Predictions of a model fitted to DFT for real and hypothetical materials (not first-principles results)

[ML-r²SCAN] Zn2AgCsSi4O10F2 (space group C2): bulk modulus B_0 = 51.4 GPa